Surrogate-model predictions for known or invented materials (not calculations):

the In impurity in Au at T = 750 K was studied in ML-r2SCAN, where its GB segregation free energy equals -0.24 eV.